Machine-learning estimates, not calculations

{"compound": "Pnma Ru2Si(010) on P63/mmc Mg(0001)", "method": "ML-predicted r2SCAN+rVV10", "work of separation [J/m²]": 2.9}
{"compound": "Cmcm Y3Ge4(001) on I4/mmm K2HgO2(110)", "method": "ML-predicted r2SCAN+rVV10", "remark": "this method failed a lab check: work of separation", "work of separation [J/m²]": 1.7}
{"compound": "Pm-3m LuMg(111) on Fm-3m Ag(111)", "method": "ML-predicted r2SCAN+rVV10", "work of separation [J/m²]": 2.3}
{"compound": "AuSn(10-11)/Bi4Se3(0001) junction", "method": "ML-predicted r2SCAN+rVV10", "work of separation [J/m²]": 0.7}
{"compound": "Ru(10-10)/Pd3Te2(010) junction", "method": "ML-predicted r2SCAN+rVV10", "work of separation [J/m²]": 3.2}
{"compound": "I41md TaP(001) on I4/mmm ZrAl3(101)", "method": "ML-predicted r2SCAN+rVV10", "work of separation [J/m²]": 4.3}
{"compound": "Si2CN4(100)/RbAlF4(001) junction", "method": "ML-predicted r2SCAN+rVV10", "work of separation [J/m²]": 0.1}
{"compound": "Fm-3m Ag(100) on Pm-3n Mo3Si(100)", "method": "ML-predicted r2SCAN+rVV10", "work of separation [J/m²]": 2.6}
{"compound": "ZrN(100)/Ag2BaS2(0001) junction", "method": "ML-predicted r2SCAN+rVV10", "remark": "this method failed a lab check: work of separation", "work of separation [J/m²]": 1}
{"compound": "hexagonal CdSe(10-10)/Y2GeO5(10-1) junction", "method": "ML-predicted r2SCAN+rVV10", "work of separation [J/m²]": 0.7}
{"compound": "WSi2(001)/cubic GaN(110) junction", "method": "ML-predicted r2SCAN+rVV10", "remark": "this method failed a lab check: work of separation", "work of separation [J/m²]": 3.2}
{"compound": "Sb(0001)/MnTiO3(0001) junction", "method": "ML-predicted r2SCAN+rVV10", "remark": "this method failed a lab check: work of separation", "work of separation [J/m²]": 0.6}
{"compound": "Nb5Te4(100)/K2Te(111) junction", "method": "ML-predicted r2SCAN+rVV10", "remark": "this method failed a lab check: work of separation", "work of separation [J/m²]": 0.2}
{"compound": "La(001)/ZnF2(110) interface", "method": "ML-predicted r2SCAN+rVV10", "remark": "this method failed a lab check: a work of adhesion's change between two substrates", "work of separation [J/m²]": 2.3}
{"compound": "Pm-3n V3Si(100) on Pm-3m HoTl(100)", "method": "ML-predicted r2SCAN+rVV10", "work of separation [J/m²]": 3.2}
{"compound": "Zr5Te4(100)/Sb(0001) junction", "method": "ML-predicted r2SCAN+rVV10", "work of separation [J/m²]": 0.4}
{"compound": "ThRh3(110)/GaAs(100) junction", "method": "ML-predicted r2SCAN+rVV10", "remark": "this method failed a lab check: work of separation", "work of separation [J/m²]": 3.3}
{"compound": "Fe(110)/DyCl3(010) junction", "method": "ML-predicted r2SCAN+rVV10", "remark": "this method failed a lab check: work of separation", "work of separation [J/m²]": 0.9}
{"compound": "ZrS(001)/SnF4(001) junction", "method": "ML-predicted r2SCAN+rVV10", "remark": "this method failed a lab check: work of separation", "work of separation [J/m²]": 1.3}
{"compound": "Pt3Ge(101)/ScAl3(111) junction", "method": "ML-predicted r2SCAN+rVV10", "work of separation [J/m²]": 4}
{"compound": "TmMg(100)/Ta3S2(010) junction", "method": "ML-predicted r2SCAN+rVV10", "work of separation [J/m²]": 2.1}
{"compound": "HfB2(11-20)/hexagonal La(0001) junction", "method": "ML-predicted r2SCAN+rVV10", "work of separation [J/m²]": 3.4}
{"compound": "Ta6S(10-1)/IrO2(100) junction", "method": "ML-predicted r2SCAN+rVV10", "work of separation [J/m²]": 5.4}
{"compound": "LaNi2(100)/LiOH(001) junction", "method": "ML-predicted r2SCAN+rVV10", "remark": "this method failed a lab check: work of separation", "work of separation [J/m²]": 0.8}